Formula	Method	Remark	n-SBH [eV]
Ni3Sn4 in contact with BAs (001)	ML-r2SCAN with HSE06 band edges	this method failed a lab check	1.40